Calculated results with some random noise added

Substitutional silicon on the hafnium sublattice beside scandium substituting for hafnium in HfO2 (space group Pca21) was studied in approximate HSE06, where its binding energy in the neutral charge state equals 0.71 eV.